# A fitted model's guesses for possibly hypothetical materials

According to ML-r2SCAN meta-GGA, PtPb4 on Si(001), with segregated W has an interface energy of 0.93 J/m². According to ML-r2SCAN meta-GGA, TaS2 on AlGaSb2(110) has an interface energy of 0.07 J/m². According to ML-r2SCAN meta-GGA, ZrCr2 on Si(110) has an interface energy of -0.28 J/m². At the ML-r2SCAN meta-GGA level, a Zr2Cu/InP(100) Schottky junction shows an interface energy of -1.40 J/m². At the ML-r2SCAN meta-GGA level, an YGa2/ZnSe(110) Schottky junction shows an interface energy of -0.33 J/m². According to ML-r2SCAN meta-GGA, a Ni3Ge/6H-SiC(0001) Schottky junction has an interface energy of 1.25 J/m². According to ML-r2SCAN meta-GGA, a La/InAlAs2(001) Schottky junction has an interface energy of -3.43 J/m². At the ML-r2SCAN meta-GGA level, Sc2Sb on O-terminated diamond(001) shows an interface energy of -5.90 J/m². According to ML-r2SCAN meta-GGA, a V3Pd/Si(100) Schottky junction, with Au segregation has an interface energy of 0.32 J/m². At the ML-r2SCAN meta-GGA level, a CaGe2/CdS(000-1) Schottky junction shows an interface energy of -1.69 J/m². According to ML-r2SCAN meta-GGA, a Tl/CdSe(10-10) Schottky junction has an interface energy of 0.11 J/m². At the ML-r2SCAN meta-GGA level, a LaIr2/β-Ga2O3(-201) Schottky junction shows an interface energy of -1.30 J/m².